ML estimates for real and hypothetical materials (not simulated directly)

formula, symmetry, theory, static k value
C6H10Br4O8S2Ca, P-1, ML-r²SCAN and r²SCAN+rVV10, 4.8
Sr2SiO4 (distrontium silicate), "Fddd, no. 70", ML-DFT-r2SCAN, 8
Sr2SiTiO6, "Fm-3m, no. 225", ML-DFT-r2SCAN, 36
zinc indium sulfide (Zn2In2S5), "P21, no. 4", ML-r²SCANh, 9
Cd8Sn4Ge4SbP15, "P1, no. 1", ML-r²SCANh, 13
cesium strontium yttrium arsenide (CsSr4YAs4), "P63/mmc, no. 194", ML-r²SCAN+rVV10, 17
chalcopyrite Ga2SbAs, -, ML-r²SCAN and r²SCAN+rVV10, 15
K2PdSi5S12, "P4/mbm, no. 127", ML-HSE06+D3, 6.3
calcium lanthanum sodium selenide (CaLaNaSe3), "Cmcm, no. 63", ML-r²SCAN and r²SCAN+rVV10, 14
Na3TlFe4C4O16, P21/c, "ML-r²SCAN+U, with PBEsol+U's ε∞", 13
CuHP2O6, "C2/c, no. 15", ML-DFT-r2SCAN, 5.6
Rb2Ba2Y2ZrAg2Te13, "P-1, no. 2", ML-r²SCAN and r²SCAN+rVV10, 16
BaSrYBiO6, P222, ML-r²SCAN+U and HSE06, 20
YOF3, "P41, no. 76", ML-r²SCAN+U and HSE06, 9
zinc cobalt nickel sulfide (Zn8CoNiS10), "R-3c, no. 167", ML-DFT-r2SCAN, 11
PdSeO4 (palladium(II) selenate), "C2/c, no. 15", ML-DFT-r2SCAN, 5.4
BaCaNbNO3, "P21/c, no. 14", ML-DFT-r2SCAN, 20
ZrPoO4, "P21, no. 4", ML-r²SCANh, 35
manganese hafnium tungsten oxide (Mn2HfWO8), "Cmmm, no. 65", ML-r²SCAN+U and HSE06, 27
calcium magnesium titanium oxide (CaMg3Ti4O12), "R3, no. 146", ML-DFT-r2SCAN, 27
barium neodymium copper sulfide (BaNdCuS3), "Cmcm, no. 63", ML-r²SCANh, 14
rubidium platinum arsenide (Rb2PtAs2), "Cmcm, no. 63", ML-r²SCAN and r²SCAN+rVV10, 12
rubidium yttrium selenide (RbYSe2), "P63/mmc, no. 194", ML-r²SCAN and r²SCAN+rVV10, 11
Ca5Zr3Ge7TeO28, "P1, no. 1", ML-r²SCANh, 15
La2Cl3, C2/m, ML-r²SCAN+rVV10 and HSE06, 11
CaWON2, P1, ML-DFT-r2SCAN, 52
AgClO4·H2O, "Pbca, no. 61", ML-r²SCAN+U and HSE06, 6.5
CoGeS, "Pbca, no. 61", ML-DFT-r2SCAN, 31
Cs6Mg3CrGe2O12, "P1, no. 1", "ML-r²SCAN+U, with HSE06's ε∞", 9
rubidium yttrium scandium selenide (Rb2YScSe4), "P2/m, no. 10", ML-r²SCAN and r²SCAN+rVV10, 13
Cu2Mg3Ga2S2Cl6, "P-1, no. 2", ML-HSEsol, 8
LiHfO2(AsO4)·4H2O, "P4/n, no. 85", ML-r²SCAN and r²SCAN+rVV10, 7